## V₂Te₂O₇F₂ (2L)
ML-r2SCAN+rVV10 results
remark: this method failed a lab check
W_sep: 0.795 J/m^2

## WSi2 on Ge(001)
ML-r2SCAN with HSE06 band edges results
remark: this method failed a lab check
Schottky barrier to the conduction band: 0.63 eV

## NiAl(110)/SrSnO₃(001) (orthorhombic perovskite type) stack
ML-r2SCAN+rVV10 with HSE06 band edges results
Schottky barrier to the conduction band: 0.08 eV

## silicon yttrium oxynitride glass (Si₀.₈₈Y₀.₁₂O₀.₆₁₄N₀.₈₈₄)
ML-r2SCAN+rVV10 results
remark: a learned potential made the glass
Young's modulus of elasticity: 166 GPa